These calculated values have been blurred a little, so none is exact.

The approximate r²SCAN data give the barrier height for holes going from GaP to Si for the interface between the GaP film and the Si(001) substrate as -0.76 eV.
Q: What is the approximate HSE06 impurity energy in bulk germanium relative to bulk silicon for carbon substituted for germanium or silicon at the interface of Ge grown on Si(110) (1.59×10¹⁴ atoms/cm²)? A: about 0.09 eV.
Entry for P3121 Te(10-10) on F-43m VFeSb(100): approximate r²SCAN+rVV10 with HSE06 band edges barrier height for holes going from Te to VFeSb = about 0.60 eV.
We consider Al migration by the interstitial mechanism in Si (Fd-3m, diamond-cubic, charge +1), for which the approximate HSE06 barrier to migration along, but not necessarily only along, [1 0 $\bar{1}$] is 0.96 eV.
When a N-on-O substitution adjacent to H in an interstitial position ($\mathrm{N_{O}}$–$\mathrm{H_{i}}$) in hexagonal La$_2$O$_3$ (P$\bar{3}$m1, No. 164) is treated with approximate PBE0, the transition level (0/2−) above E$_v$ is about 4.83 eV.
According to approximate r²SCAN, the average segregation energy per defect for a (10-11) grain boundary in Ru with its tight atom taken out equals about -1.61 eV.
For the metastable triple donor level (3+/2+) above E$_v$ of a C-on-O substitution adjacent to a N-on-O substitution (CO–NO) in β-Ga$_2$O$_3$ (C2/m, No. 12), approximate r²SCAN yields about 1.35 eV.
Evaluating the transition level (−/3−) above E$_v$ for a C-on-O substitution adjacent to a Sc-on-Hf substitution (CO–ScHf) in monoclinic ordered Hf$_{0.5}$Zr$_{0.5}$O$_2$ (Pc, No. 7, ordered arrangement of the alloy atoms) with approximate HSE06 gives 3.45 eV.
Approximate r²SCAN puts the site energy when replacing silicon in the interior of Si$_{0.5}$Ge$_{0.5}$, with the main interface site taken as zero for Te incorporated on Ge or Si sites at the boundary between the Si$_{0.5}$Ge$_{0.5}$ layer and the underlying Si(110) (1.19×10¹⁴ atoms/cm²) (remark: the alloy is an ordered stand-in) at about 0.14 eV.
The predicted E$_{bind}$ (positive if bound) for $\mathrm{Mg_{Al}}$′ + $\mathrm{N_{O}}^{••••}$ → ($\mathrm{Mg_{Al}}$-$\mathrm{N_{O}}$)$^{•••}$ for a Mg-on-Al substitution adjacent to a N-on-O substitution (MgAl–NO) in rhombohedral LaAlO$_3$, using approximate HSE06, is about 1.12 eV.
The approximate HSE06 result for the triple acceptor level (2−/3−) above E$_v$ of a C-on-O substitution adjacent to a Ca-on-Al substitution (CO–CaAl) in alpha-Al$_2$O$_3$ (R$\bar{3}$c, No. 167) (remark: C_O–Ca_Al(-3) has rearranged away from the named sites) is about 4.80 eV.
